Estimated by a model fitted to DFT

Q: What does ML-r2SCAN+rVV10 give for rhombohedral Pt3Te4(0001) grown on FeSi-type PdGa(100)?
A: The separation work is 1.1 J/m2.

Q: What does ML-r2SCAN+rVV10 give for Fm-3m Ag(100) on C2/c BiO2(111) (remark: this method failed a lab check: work of separation)?
A: The separation work is 1.9 J/m2.